Predictions of a model fitted to DFT for materials that may not exist (not simulated directly).

Calculations on tetragonal Ir3Ni3Ti2 in P4mm, tetragonal with ML-r2SCAN+rVV10 yield an E_f of -0.60 eV/atom.

With ML-r²SCAN, we obtain for monoclinic Au6FeHf3Pd6 in P2/m, monoclinic an E_f of -0.53 eV/atom.

With ML-r²SCAN, we obtain for monoclinic MgN6Sc3Zr2 in C2/m, monoclinic an E_f of -1.98 eV/atom.

With ML-r2SCAN+U, we obtain for monoclinic FeO10Pd9 in Pm, monoclinic an E_f of -0.75 eV/atom.

Calculations on rhombohedral F6FrPa in R-3, rhombohedral with ML-r2SCAN+rVV10 yield an E_f of -3.82 eV/atom.

Calculations on Nd2NI3 in C2/m with ML-vdW-DF-cx yield an E_f of -1.46 eV/atom.

With ML-r²SCAN, we obtain for tetragonal CoMgPd in P4322, tetragonal an E_f of -0.24 eV/atom.

With ML-r²SCAN, we obtain for monoclinic Cd2Li3O6Sb in C2/m, monoclinic an E_f of -1.73 eV/atom.

Calculations on tetragonal Sb3Ti2Zn in P-4m2, tetragonal with ML-r²SCAN yield an E_f of -0.35 eV/atom.

With ML-r²SCAN, we obtain for Sr3LaZn8In2 in Pccm an E_f of -0.34 eV/atom.

With ML-r2SCAN0, we obtain for orthorhombic AlIn2K3O6 in Cmcm, orthorhombic an E_f of -2.09 eV/atom.

With ML-r²SCAN, we obtain for rhombohedral Bi5HfMn2Sn2 in R-3m, rhombohedral an E_f of 0.00 eV/atom.

With ML-r²SCAN, we obtain for orthorhombic AlB4H16K in Fddd, orthorhombic an E_f of -0.24 eV/atom.

Calculations on trigonal C9Co6HfTa11 in P3m1, trigonal with ML-rev-vdW-DF2 yield an E_f of -0.52 eV/atom.

With ML-r²SCAN, we obtain for orthorhombic CuIn2Nb7 in Pmm2, orthorhombic an E_f of 0.00 eV/atom.

Calculations on tetragonal Ir4MgSn3Zr2 in P-4m2, tetragonal with ML-r²SCAN yield an E_f of -0.52 eV/atom.

Calculations on cubic NiPdTe in F-43m, cubic with ML-r²SCAN yield an E_f of -0.17 eV/atom.

Calculations on orthorhombic Ga2Mo4PtSiZr2 in Pbcm, orthorhombic with ML-r²SCAN yield an E_f of -0.52 eV/atom.

With ML-r²SCAN, we obtain for Fe3O3(AsO4) in R3m an E_f of -1.56 eV/atom.

With ML-r²SCAN, we obtain for CeRhGe3 in I4mm an E_f of -0.75 eV/atom.

With ML-r2SCAN+rVV10, we obtain for monoclinic CuSe4U2 in P2/m, monoclinic an E_f of -1.26 eV/atom.

Calculations on LiPbZrNbO6 in R3m with ML-r²SCAN yield an E_f of -2.72 eV/atom.

Calculations on orthorhombic Hf8N8SrTi2 in Cmcm, orthorhombic with ML-r²SCAN yield an E_f of -1.63 eV/atom.

With ML-r²SCAN, we obtain for kotoite-type magnesium orthoborate an E_f of -2.88 eV/atom.

With ML-r²SCAN, we obtain for La6AuIn in Pmmn an E_f of -0.39 eV/atom.

Calculations on AgCuPS3 in Cc with ML-HSE06 yield an E_f of -0.30 eV/atom.

With ML-vdW-DF-cx, we obtain for monoclinic BaO2Pb in C2/c, monoclinic an E_f of -1.95 eV/atom.

Calculations on tetragonal Au2NbPd in P4/mmm, tetragonal with ML-r²SCAN yield an E_f of -0.20 eV/atom.

With ML-r2SCAN+U, we obtain for cubic Ni3O8Pt in P4332, cubic an E_f of -0.66 eV/atom.

Calculations on rhombohedral BeGaH6Li2 in R-3, rhombohedral with ML-r²SCAN yield an E_f of -0.17 eV/atom.

With ML-r2SCAN+rVV10, we obtain for rhombohedral HfP2Se6 in R3, rhombohedral an E_f of -0.59 eV/atom.

Calculations on tetragonal B2HfZn2 in P4/mbm, tetragonal with ML-r²SCAN yield an E_f of -0.27 eV/atom.